Estimates, from a fitted model

For each compound: ML-estimated smallest direct gap [eV]; ML-estimated Debye characteristic temperature [K]; ML-estimated formation enthalpy [eV/atom]; ML-estimated static dielectric constant ε(0)
BaMg₃Be₇Sn₂As₁₀ 1.21 354 -0.42 17.8
BaDyCuS₃ 2.46 271 -1.95 13.3
ZnErCuSe₃ 2.04 227 -1.21 13.8
NiYW2O8 3.47 404 -2.48 15.3
CsYS₂ 4.01 268 -2.17 10.7
Ba₂PdC₂ 1.54 195 -0.31 16.3
Si0.97Pb0.03 1.28 539 0.00 12.5
K₀.₉Ba₀.₁B₅.₆₇ 1.19 826 -0.20 9.0
InAg₃Se₃ 0.99 154 -0.32 13.9